{"formula": "monoclinic LiP₃O₈", "sg": "No. 4", "case": "(001)-oriented surface", "xc": "ML-r²SCAN", "ionization potential [eV]": 8.7}
{"formula": "orthorhombic BeCdO₂", "sg": "No. 33", "case": "(100)-oriented surface", "xc": "ML-r²SCAN", "ionization potential [eV]": 6.0}
{"formula": "monoclinic Sc₂Ge₂O₇", "sg": "No. 12", "case": "(401̄)-oriented surface", "xc": "ML-r²SCAN", "ionization potential [eV]": 7.5}
{"formula": "monoclinic HfSe₂Cl₂", "sg": "No. 12", "case": "(001)-oriented surface", "xc": "ML-r2SCAN+rVV10", "ionization potential [eV]": 5.9}
{"formula": "Rb3BO4", "sg": "P21/c", "case": "(110) surface", "xc": "ML-r²SCAN", "ionization potential [eV]": 2.7}
{"formula": "CaPd3Ti4O12", "sg": "Im-3", "case": "(211) surface", "xc": "ML-r²SCAN", "ionization potential [eV]": 5.5}
{"formula": "monoclinic ordered SnTe₀.₅S₀.₅", "sg": "No. 11", "case": "(021)-oriented surface", "xc": "ML-r²SCAN", "ionization potential [eV]": 4.6}
{"formula": "CsTeO3", "sg": "P21/c", "case": "(10-2) surface", "xc": "ML-r2SCAN+rVV10", "ionization potential [eV]": 4.9}
{"formula": "monoclinic LiSb₃O₈", "sg": "No. 14", "case": "(101)-oriented surface", "xc": "ML-r²SCAN", "ionization potential [eV]": 7.6}
{"formula": "tetragonal Ag₂MgGe₂Se₄S₂", "sg": "No. 121", "case": "(001)-oriented surface", "xc": "ML-r²SCAN", "ionization potential [eV]": 5.6}
{"formula": "orthorhombic ordered In₀.₂Al₀.₈Sb", "sg": "No. 44", "case": "(001)-oriented surface", "xc": "ML-r²SCAN", "ionization potential [eV]": 5.0}
{"formula": "monoclinic TiSrGe₃O₈", "sg": "No. 10", "case": "(201̄)-oriented surface", "xc": "ML-r²SCAN", "ionization potential [eV]": 5.7}
{"formula": "orthorhombic AgKSe", "sg": "No. 62", "case": "(100)-oriented surface", "xc": "ML-r²SCAN", "ionization potential [eV]": 3.4}
{"formula": "cubic HgSr₇O₈", "sg": "No. 225", "case": "(111)-oriented surface", "xc": "ML-r²SCAN", "ionization potential [eV]": 3.3}
{"formula": "tetragonal PrTeCl", "sg": "No. 129", "case": "(211)-oriented surface", "xc": "ML-r2SCAN+rVV10", "remark": "4f levels left out", "ionization potential [eV]": 5.2}
{"formula": "triclinic Sn₃TiHf₄O₁₆", "sg": "No. 1", "case": "(101)-oriented surface", "xc": "ML-r²SCAN", "ionization potential [eV]": 7.2}